Machine-learning estimates, not calculations

ML-estimated HSE06 gives C at a Hf site next to I substituting for O in monoclinic HfO2 a E_B (neutral) of 3.74 eV.

estimated HSE06 predicts that Fe on the C site next to a Be_i interstitial in 4H-SiC has a binding energy associated with Fe_C(-1) + Be_i(0) → Fe_C–Be_i(-1) of 1.26 eV.